Surrogate-model predictions for possibly hypothetical materials (not first-principles results)

With ML-r2SCAN+U, we obtain for BCoO6W [Ibca, orthorhombic] a m_e* of 4.5 m_e. Calculations on Fm-3m NaBr(110) on C2/m As2Te3(100) with ML-r2SCAN+rVV10 (remark: this method failed a lab check) yield a work of separation of 0.22 J/m^2. Calculations on the (110) face of Mn3NTa3 [Fd-3m, cubic] with ML-r2SCAN meta-GGA yield a work function φ of 3.99 eV. With ML-r2SCAN meta-GGA, we obtain for amorphous HfO2 with a Ba3Cd overlayer (remark: a learned potential made the glass; this method failed a lab check) an effective work function (EWF) of 3.23 eV. Calculations on the (0001) surface of Ta2O3F3 [R-3m] with ML-r2SCAN meta-GGA yield a surface energy of 0.80 J/m^2. Calculations on AlBaCa [P63/m, hexagonal] with ML-DFT (PBEsol) yield a ΔH_f of -0.11 eV/atom. With ML-HSE06+D3, we obtain for B4BeS7 [C2, monoclinic] a ΔH_f of -0.60 eV/atom. With ML-r2SCAN meta-GGA, we obtain for Pt and Mg on each other's sites in Mg7Pt16Sc5Y7 [P63/mmc, hexagonal] (charge: 0) a swap energy ΔE_swap for two nearby atoms of 1.49 eV. Calculations on Se-Ge-S-As glass (33 at.% Ge, 19 at.% S and 14 at.% As, balance Se) with ML-r2SCAN+D3 (remark: a learned potential made the glass) yield an energy of formation per atom of -0.13 eV/atom. With ML-r2SCAN meta-GGA, we obtain for the a-SiO2/a-HfO2 interface with Ce–Nb oxide interlayer (cation ratio 50:50) (remark: a learned potential made the glass; this method failed a lab check; the HfO2 is largely crystalline) a threshold-voltage change (ΔV_TH) of -0.437 V. With ML-HSE06+SOC, we obtain for the AlAsSb (Sb content 56.25%)/AlAs heterojunction on GaAs(001) (remark: this method failed a lab check) a barrier height for electrons going from AlAs0.4375Sb0.5625 to AlAs of 0.07 eV. Calculations on a film of Pd(111) on B-terminated aluminium diboride-type TiB2(0001) with ML-r2SCAN+rVV10 (remark: this method failed a lab check) yield a work of separation of 4.51 J/m^2. With ML-HSE06 hybrid DFT, we obtain for InNa3P2 [P21/c, monoclinic] a predicted VBM–CBM gap of 1.50 eV. Calculations on amorphous HfSiO4 with a NbZr overlayer, with 2 O/nm² at the interface with ML-r2SCAN meta-GGA (remark: a learned potential made the glass; this method failed a lab check) yield an effective work function (EWF) of 3.99 eV. With ML-r2SCAN+rVV10 with HSE06 band edges, we obtain for monolayer BiOCl/Pb(111) (remark: this method failed a lab check) a φ_Bn of -0.34 eV. With ML-r2SCAN+rVV10, we obtain for Bi9Ni5Sb7 [R3, rhombohedral] a ΔH_f of -0.03 eV/atom.